Estimated by a model fitted to DFT

SiC, vacancy-mediated Sr_Si (V_Si partner) in charge state -2, 4H | surrogate r2SCAN | long-range migration barrier: 4.05 eV
ordered Si0.5Ge0.5 in F-43m, migration of the vanadium interstitial, ordered zinc-blende, q = 0 | surrogate r2SCAN | migration barrier: 1.44 eV
CaF2 in Fm-3m, diffusing Mo interstitials with charge +2, fluorite-type | estimated r2SCAN | long-range migration barrier: 2.08 eV
BeO, Ga_int with charge +3, wurtzite | ML-estimated r2SCAN | kinetic barrier to long-range diffusion: 1.5 eV
polar orthorhombic HfO2, P in interstitial configuration [-3] | ML-predicted r2SCAN | hopping barrier for long-range diffusion: 1.24 eV
TiO2, interstitially diffusing Mo [+4], rutile | surrogate HSE06 | energy barrier for diffusion (excluding formation): 1.63 eV
GeO2 in P42/mnm, vanadium migration by the interstitial mechanism, rutile, charge +3 | ML-predicted DFT (r2SCAN) | migration barrier: 1.09 eV
SnO2, substitutional Br on the O sublattice diffusing with a O vacancy carrying total charge +1, rutile | surrogate r2SCAN | activation energy for migration: 3.02 eV
Si in Fd-3m, migration of interstitial Zr, diamond-cubic, charge 0 | surrogate r2SCAN | migration barrier: 2.22 eV
Si2N2O in Cmc21, diffusing Ge interstitials in the -2 charge state, orthorhombic | estimated r2SCAN | hopping barrier for long-range diffusion: 0.98 eV
NiSi, Na_Ni–V_Ni complex, orthorhombic | ML-r2SCAN | hopping barrier for long-range diffusion: 2.29 eV
Al2O3 in R-3c, +1 state of As on interstitial sites, corundum | surrogate HSE06 | energy barrier for diffusion (excluding formation): 2.26 eV